Approximate values: calculated results with some random noise added.

Based on approximate HSE06 with spin–orbit coupling, the conduction-band edge of Cd0.125Mg0.875Se above that of ZnS0.0625Te0.9375 for the interface of ZnTe0.9375S0.0625 with Mg0.875Cd0.125Se, coherently strained to (001)-oriented ZnS0.0625Te0.9375 is estimated at -0.28 eV.
The band offset shift (Si0.5Ge0.5 − Ge) obtained with approximate HSE06 for lead replacing germanium or silicon at the interface of Si0.5Ge0.5 grown on (001)-oriented germanium (1.55×10¹⁴ atoms/cm²) (remark: the alloy is an ordered stand-in) is -0.01 eV.
We consider N on C's site next to N on C's site in 4H-SiC (P63mc) (remark: N_C–N_C(+1) may not be converged), for which the approximate HSE06 ε(2+/+) − Ev is about 2.62 eV.
Our approximate HSE06 estimate of the pairing energy (positive = bound) for neutral defects for Ba on Hf's site next to Zr on Hf's site in monoclinic HfO2 (P21/c) (remark: the host may rearrange around Ba_Hf–Zr_Hf(0); the host may rearrange around Ba_Hf(0)) is 0.08 eV.
Approximate HSE06 | the (F_{O}–Mg_{Al}) defect complex in rhombohedral LaAlO3 | pairing energy (positive = bound) for neutral defects | about 5.5 eV
Within approximate r2SCAN+rVV10 with HSE06 band edges, the valence-band edge of BP above that of In2O3 for the cubic BP(100)/cubic In2O3(100) heterojunction comes to 2.83 eV.
The approximate r2SCAN (VASP, relaxed, cutoff ev: 450, datasets: semicore) number for the E_seg (bulk → site) of B for Ge in the film (site 5, with 2 Ti, 2 Ge and 2 Si as neighbours) at a contact of amorphous Ti0.50(Si,Ge)0.50 on Si0.5Ge0.5, wide sample 9 is about -0.05 eV.
With exchange and correlation described by approximate r2SCAN+rVV10 with HSE06 band edges, the conduction-band edge of GeBi2Te4 above that of BiTeCl for a bilayer with GeBi2Te4 on top of BiTeCl (remark: unreliable, as it has next to no gap) is about 1.07 eV.
The approximate HSE06 with spin–orbit coupling functional places the valence-band edge of Ge above that of Si0.40625Ge0.59375 for the interface of Ge with Ge0.59375Si0.40625, coherently strained to (110)-oriented Ge at 0.16 eV.
For migration of the Sn interstitial in ordered crystalline InGaZnO4 (P2/m, 2+ charge state) (remark: r2SCAN's barrier changed by -0.48 eV from the smaller supercell to the larger, so it may not be converged in the cell's size; In r2SCAN a form with the displaced host atom further from the guest, or the host further rearranged, lies up to 0.3 eV below the lowest compact form), we find the approximate r2SCAN upper limit of the migration energy within the (0 0 1) plane to be about 1.4 eV.
For the pairing energy (positive = bound) for neutral defects of C on N's site next to Si on N's site in β-Si3N4 (P63/m), approximate HSE06 yields 3.91 eV.
For a system consisting of the (F_{O}–N_{i}) defect complex in monoclinic HfO2 (P21/c) (remark: F_O–N_i can rearrange into a lower defect; N_i can rearrange into a lower defect), the approximate HSE06 pairing energy (positive = bound) for EF at midgap is 0.72 eV.
